Approximate values from a learned model for materials that may not exist (not calculations):

1. Ca2Ni2ZnIn3 (Cm, #8): ML-r2SCAN longitudinal wave velocity 4.1 km s⁻¹
2. Hf2Sc16InCoRuRh (P4mm, #99): ML-r2SCAN spin-orbit-corrected cohesive energy E_coh 4.5 eV atom⁻¹
3. Ba3TeS2 (Immm, #71): ML-r2SCAN+rVV10 SOC-corrected formation energy -2.3 eV atom⁻¹
4. MgTaAu2 (P4/mmm): ML-r2SCAN predicted electronic band gap E_g with SOC included 0.0 eV
5. CrRe (Pm-3m, #221): ML-r2SCAN DOS at the Fermi level 0.8 per eV per atom
6. Rb4LiSc2CuP4 (I222, #23): ML-r2SCAN+rVV10 atomization energy per atom 3.5 eV atom⁻¹
7. Pd8PtZn2 (C2/m, #12): ML-r2SCAN L* 85
8. Bi2BPRhS6 (Pm, #6): ML-HSE06+D3 total magnetic moment per atom 0.00 μB per atom
9. LaMg4As2 (P42/mnm): ML-r2SCAN small-sphere absorption in water over the 400–700 nm range 16 μm²/μm³
10. wolframite-type MgWO4(−111)/TiAl(101) interface: ML-r2SCAN+rVV10 (remark: this method failed a lab check) W_adh (upper limit 2 × metal surface energy) 1.6 J/m^2
11. Sr2Si4CuAs3 (P-4m2, #115): ML-r2SCAN unscreened Drude ħω_p 4.2 eV
12. CaCd4Te5 (R3m), V on Ca's site: ML-r2SCAN+rVV10 with HSE06 band edges (remark: further charges may be stable) (+1/0) defect level below the bottom of the conduction band 1.2 eV
13. MgBi2Te4 (R-3m, #166): ML-r2SCAN shifted to the HSE06 gap+SOC refractive index along the c axis at 589 nm 5.4
14. Pb5Bi2S8 (P-3m1, #164): ML-r2SCAN effective mass of holes in the a–b plane 0.4 m_e
15. Ti2Mo4Ga3C3 (C2/c, #15): ML-r2SCAN bulk resistivity × electron mean free path 19 ×10⁻¹⁶ Ω m²
16. non-crystalline Ir–Y–Zr–N (61 at.% Ir, 19 at.% Y, 11 at.% Zr and 9 at.% N): ML-r2SCAN (remark: a learned potential made the glass) mean coordination number 11
17. Ba2Na5NpH2O8 (P21/m, #11): ML-r2SCAN gap to the next-higher conduction band in the same spin channel 0.0 eV
18. Ag2MgPtSe3S (Cm): ML-r2SCAN electronic band gap at the r2SCAN level without SOC 0.4 eV
19. NaNdTa2O7 (P4/mmm): ML-r2SCAN (remark: 4f levels left out) predicted electronic band gap E_g with SOC included 2.6 eV
20. Ru5As2 (Ibam, #72): ML-r2SCAN Im ε_inter at ħω = 1 eV 51
21. LaAl4Mg5 (P4/mmm, #123): ML-r2SCAN Im ε_inter at ħω = 2 eV 26
22. Zr3Mn2Sn6 (Pmmn, #59): ML-r2SCAN elastic tensor component C13 48 GPa
23. Hf2Zr2Ni3 (I4/mmm, #139): ML-PBEsol volume 17 Å³ per atom
24. BaSb2O6(10-12)/SrCl2(111) junction: ML-r2SCAN+rVV10 interface dipole Δ -0.1 eV